The (10-2) surface plane of monoclinic MgRbS4 [P2_1/c, No. 14] was studied in ML-r2SCAN+rVV10, where its IP equals 4.37 eV.

Within ML-r2SCAN meta-GGA, the (010) surface plane of monoclinic AlLa2N5W [Cc, No. 9] is found to have an IP of 4.53 eV.

Within ML-r2SCAN+U, the (010) surface plane of monoclinic CuLiO2 [C2/m, No. 12] is found to have an IP of 6.42 eV.

Within ML-r2SCAN+U, the (001) surface plane of monoclinic CaMoO4 [P2/c, No. 13] is found to have an IP of 7.76 eV.